Estimates, from a fitted model

# ML-estimated unit-cell parameter a [Å]; ML-estimated Hill shear modulus [GPa]
R3m GaH12C2.25Sn0.75N 10.74, 6.6
Ba2SrCu2Bi2O8 (No. 139) 4.043, 45
potassium samarium fluoride KSm3F10 (No. 225) 8.35, 37
Mn-La compound Mn23La6 (No. 225) 7.32, 35
barium potassium oxide Ba0.93K0.07O2 (No. 139) 4.037, 32
strontium niobium sulfide Sr4Nb2S9 (No. 176) 8.34, 20
niobium titanium boride Nb0.7328Ti0.1832B2 (No. 191) 3.164, 230
Ce-Mn-Sn compound CeMn6Sn6 (No. 191) 5.503, 46
copper cobalt aluminum silicide Cu3Co3Al7Si5 (No. 194) 4.931, 72
P4/nmm W0.8Nb0.2O2.941 5.652, 64
Fm-3m HfZnCu2 6.238, 49
Pm-3m Ru3PbO 4.018, 75
Cu3Sb0.91Sn0.09S4 (No. 121) 5.451, 27
platinum tin palladium selenide Pt0.99Sn0.004Pd0.076Se2 (No. 164) 3.736, 28
gold zirconium nitride AuZrN (No. 183) 3.301, 68
metaarsenic acid (HAsO3) (No. 161) 6.019, 35
Al-Zr-Ru compound Al0.54Zr0.46Ru (No. 221) 5.468, 100
terbium vanadium fluoride TbVF6 (No. 225) 8.88, 31
sodium niobium molybdenum oxide NaNbMoO6 (No. 227) 7.38, 35
cadmium hydride Cd8H5 (No. 217) 8.65, 16
potassium dysprosium selenide KDySe2 (No. 166) 4.188, 25
calcium rhodium selenide CaRh3Se (No. 129) 4.971, 52
cesium rubidium iodide Cs0.85Rb0.15I (No. 225) 8.03, 6.3
Al0.85CGa0.15Sc (No. 194) 3.412, 90
barium platinum fluoride Ba3PtF8 (No. 225) 7.03, 20
lithium terbium germanide LiTb2Ge2 (No. 127) 7.36, 52
R3m SbS24O3 13.85, 6.0
rubidium osmium chloride Rb2OsCl6 (No. 225) 10.14, 7.1
dysprosium tantalum silicide Dy2TaSi2 (No. 139) 6.90, 70
P63/mmc MoO1.9Se0.1 4.420, 80
Tb2Al6P4Pt (No. 166) 4.177, 51
Pm-3m TlCl0.9Br0.1 4.466, 9